Q: What does ML-r²SCAN give for the La–Au antisite pair in BaLa3Au4 in Pm (charge: 0)?
A: The energy required to interchange two atoms on nearby lattice sites is 1.96 eV.